Learned estimates of DFT results for possibly hypothetical materials

We ran ML-r2SCAN+rVV10 on Ca2AgBi in P4/mmm and found that its Poisson coefficient is 0.250.

When La₇ZnGa₃CuSn₂₄Pt₂ in P4̄2m is calculated with ML-r²SCAN, the Poisson coefficient is 0.317.

When Ag₃BiSb₂O₆ in P1̄ is calculated with ML-r²SCAN, the Poisson coefficient is 0.324.

We ran ML-r²SCAN on ZnPtSn in P6̄2m and found that its Poisson coefficient is 0.393.

We ran ML-r²SCAN on SrCaSi2 in Pmc21 and found that its Poisson coefficient is 0.204.

When YLuPt₆ in P4/mmm is calculated with ML-r²SCAN, the Poisson coefficient is 0.322.

When barium hexafluorotitanate (BaTiF₆) in R3̄ is calculated with ML-r²SCAN, the Poisson coefficient is 0.253.

When calcium pyroarsenate (Ca₂As₂O₇) in C2/m is calculated with ML-r²SCAN, the Poisson coefficient is 0.315.

We ran ML-r²SCAN on LaHf9Al3 in C2/m and found that its Poisson coefficient is 0.265.

When Ca₂Pd₅Al in I4/mmm is calculated with ML-r²SCAN, the Poisson coefficient is 0.321.

When Ta₂GeC in I4/mmm is calculated with ML-r²SCAN, the Poisson coefficient is 0.292.

When In₅AsP₄ in P2₁ is calculated with ML-r2SCAN+rVV10, the Poisson coefficient is 0.289.

We ran ML-r²SCAN on LiAg₆Au in P4/mmm and found that its Poisson coefficient is 0.368.

When Ca₃IrSn₃Ge₂ in P6̄2m is calculated with ML-r²SCAN, the Poisson coefficient is 0.227.

We ran ML-r²SCAN on Y₅Fe₆Ge₆ in Cmce and found that its Poisson coefficient is 0.242.

When Ta₃MnRh₃Au₁₅ in P1 is calculated with ML-r²SCAN, the Poisson coefficient is 0.388.